{"formula": "ZnWN2", "sg": "P63mc, no. 186", "xc": "ML-r2SCAN meta-GGA", "remark": "without LO-TO splitting", "maximum zone-center phonon frequency (no LO-TO splitting) [cm^-1]": 833}
{"formula": "Pd13Ge2", "sg": "P-1, no. 2", "xc": "ML-r2SCAN meta-GGA", "remark": "without LO-TO splitting", "maximum zone-center phonon frequency (no LO-TO splitting) [cm^-1]": 242}
{"formula": "ScGaMoO6", "sg": "P42nm, no. 102", "xc": "ML-r2SCAN meta-GGA", "remark": "without LO-TO splitting", "maximum zone-center phonon frequency (no LO-TO splitting) [cm^-1]": 835}
{"formula": "Mg2SbRh3O8", "sg": "Cm, no. 8", "xc": "ML-r2SCAN meta-GGA", "remark": "without LO-TO splitting", "maximum zone-center phonon frequency (no LO-TO splitting) [cm^-1]": 633}
{"formula": "Al4SiAs2Te", "sg": "I-4", "xc": "ML-r2SCAN meta-GGA", "remark": "without LO-TO splitting", "maximum zone-center phonon frequency (no LO-TO splitting) [cm^-1]": 433}
{"formula": "Na2CdSnTeSeS2", "sg": "Cm, no. 8", "xc": "ML-r²SCANh", "remark": "without LO-TO splitting", "maximum zone-center phonon frequency (no LO-TO splitting) [cm^-1]": 336}
{"formula": "magnesium selenide", "sg": "Fm-3m, no. 225", "xc": "ML-r²SCAN+rVV10", "remark": "without LO-TO splitting", "maximum zone-center phonon frequency (no LO-TO splitting) [cm^-1]": 188}
{"formula": "HfPd4P2", "sg": "P42/mnm", "xc": "ML-r2SCAN meta-GGA", "remark": "without LO-TO splitting", "maximum zone-center phonon frequency (no LO-TO splitting) [cm^-1]": 365}
{"formula": "molybdenum tetrafluoride", "sg": "Fdd2, no. 43", "xc": "ML-r²SCAN+U", "remark": "without LO-TO splitting", "maximum zone-center phonon frequency (no LO-TO splitting) [cm^-1]": 705}
{"formula": "MnSrF6", "sg": "R-3, no. 148", "xc": "ML-r²SCAN+U", "remark": "without LO-TO splitting", "maximum zone-center phonon frequency (no LO-TO splitting) [cm^-1]": 646}
{"formula": "Zr5V3Cr2Ge5", "sg": "Pnma, no. 62", "xc": "ML-r2SCAN meta-GGA", "remark": "without LO-TO splitting", "maximum zone-center phonon frequency (no LO-TO splitting) [cm^-1]": 314}
{"formula": "Cs4SrSn3O9", "sg": "R3, no. 146", "xc": "ML-r²SCAN+rVV10", "remark": "without LO-TO splitting", "maximum zone-center phonon frequency (no LO-TO splitting) [cm^-1]": 732}
{"formula": "Cu3Fe2TeO9", "sg": "P-3m1", "xc": "ML-r²SCAN+U", "remark": "without LO-TO splitting", "maximum zone-center phonon frequency (no LO-TO splitting) [cm^-1]": 723}
{"formula": "Ca2TiSn2O8", "sg": "C2/m", "xc": "ML-r2SCAN meta-GGA", "remark": "without LO-TO splitting", "maximum zone-center phonon frequency (no LO-TO splitting) [cm^-1]": 653}
{"formula": "Y2AlGa7CuSbSe25", "sg": "Pmna, no. 53", "xc": "ML-r2SCAN meta-GGA", "remark": "without LO-TO splitting", "maximum zone-center phonon frequency (no LO-TO splitting) [cm^-1]": 328}
{"formula": "LiLaBi4O12", "sg": "P21/m, no. 11", "xc": "ML-r²SCAN+rVV10", "remark": "without LO-TO splitting", "maximum zone-center phonon frequency (no LO-TO splitting) [cm^-1]": 671}
{"formula": "LaPt2Ga", "sg": "Pnma, no. 62", "xc": "ML-r2SCAN meta-GGA", "remark": "without LO-TO splitting", "maximum zone-center phonon frequency (no LO-TO splitting) [cm^-1]": 223}
{"formula": "MgCdHfTe4", "sg": "I-4", "xc": "ML-r²SCAN+rVV10", "remark": "without LO-TO splitting", "maximum zone-center phonon frequency (no LO-TO splitting) [cm^-1]": 246}
{"formula": "Rb2S", "sg": "Pnma", "xc": "ML-r²SCAN+rVV10", "remark": "without LO-TO splitting", "maximum zone-center phonon frequency (no LO-TO splitting) [cm^-1]": 190}
{"formula": "6H-B phase of Ba3NiSb2O9", "xc": "ML-r²SCAN+U", "remark": "without LO-TO splitting", "maximum zone-center phonon frequency (no LO-TO splitting) [cm^-1]": 760}
{"formula": "Ba3YGa2O8", "sg": "P21, no. 4", "xc": "ML-r2SCAN meta-GGA", "remark": "without LO-TO splitting", "maximum zone-center phonon frequency (no LO-TO splitting) [cm^-1]": 750}
{"formula": "KNa6LiTi4O12", "sg": "P1", "xc": "ML-r2SCAN meta-GGA", "remark": "without LO-TO splitting", "maximum zone-center phonon frequency (no LO-TO splitting) [cm^-1]": 827}
{"formula": "Ba2LaGaTe5", "sg": "Cmc21, no. 36", "xc": "ML-r²SCAN+rVV10", "remark": "without LO-TO splitting", "maximum zone-center phonon frequency (no LO-TO splitting) [cm^-1]": 219}
{"formula": "Ba2CuO2Br", "sg": "R-3m, no. 166", "xc": "ML-HSEsol", "remark": "without LO-TO splitting", "maximum zone-center phonon frequency (no LO-TO splitting) [cm^-1]": 679}